formula, space group, theory, Poisson ratio
Ta2AlAc3, P4/mmm, ML-r2SCAN, 0.279